{"compound": "Li2SrF4", "space_group": "Imma, No. 74", "method": "ML-r²SCAN+U", "CBM effective mass [m₀]": 0.62}